Ca5ZnO6 in #12, Mg_Zn, growth conditions most conducive to defect formation; ML-r2SCAN with HSE06 band edges (remark: further charges may be stable); midgap formation energy -0.04 eV
GaPbN2 in #5, C_N, growth conditions most conducive to defect formation; ML-r2SCAN with HSE06 band edges (remark: further charges may be stable); midgap formation energy 2.83 eV
Ba2Ca(BO3)2 in #12, Be_B, growth conditions most conducive to defect formation; ML-r2SCAN with HSE06 band edges (remark: further charges may be stable); midgap formation energy -0.25 eV
CuGaSeS in I212121, Se vacancy, in the growth that favours it most; ML-r2SCAN with HSE06 band edges (remark: further charges may be stable); midgap formation energy 1.76 eV
Cu4MgCSn2S8 in #5, H_i; an ML model of the study of a defect (r2SCAN, against HSE06's band edges) (remark: further charges may be stable); defect formation energy at mid-gap under the most favorable growth conditions 1.24 eV
Ba2ScTaO6 in #225, H_i, growth conditions most conducive to defect formation; ML-r2SCAN with HSE06 band edges (remark: further charges may be stable); midgap formation energy 1.05 eV
MgCdGe2As4 in #82, P_Ge, growth conditions most conducive to defect formation; ML-r2SCAN+rVV10 with HSE06 band edges (remark: further charges may be stable); midgap formation energy 0.86 eV
Na3Li2Pt6PbSe12 in Cmc21, P on Se's site, in the growth that favours it most; ML-r2SCAN with HSE06 band edges (remark: further charges may be stable); midgap formation energy 1.17 eV
KAgS in #62, O_S, growth conditions most conducive to defect formation; ML-r2SCAN with HSE06 band edges (remark: further charges may be stable); midgap formation energy 1.38 eV
CuHgInTe3 in #122, V_Cu, growth conditions most conducive to defect formation; ML-r2SCAN+rVV10 with HSE06 band edges (remark: further charges may be stable); midgap formation energy 0.08 eV
ZnSn2SiO5 in #19, N_O, growth conditions most conducive to defect formation; ML-r2SCAN with HSE06 band edges (remark: further charges may be stable); midgap formation energy 1.56 eV
BeGaAsTe in #160, V_As, growth conditions most conducive to defect formation; ML-r2SCAN with HSE06 band edges (remark: further charges may be stable); midgap formation energy 2.56 eV
NaCd2InTe4 in #121, V_Cd, growth conditions most conducive to defect formation; ML-r2SCAN with HSE06 band edges (remark: further charges may be stable); midgap formation energy 1.26 eV
GaHg2SbTeS3 in #143, Ga_Hg, growth conditions most conducive to defect formation; ML-r2SCAN with HSE06 band edges (remark: further charges may be stable); midgap formation energy 0.38 eV
AsP5 in #8, O_P, growth conditions most conducive to defect formation; ML-r2SCAN+rVV10 with HSE06 band edges (remark: further charges may be stable); midgap formation energy 1.78 eV
Cd2SbCl2 in #14, F_Cl, growth conditions most conducive to defect formation; ML-r2SCAN+rVV10 with HSE06 band edges (remark: further charges may be stable); midgap formation energy 0.43 eV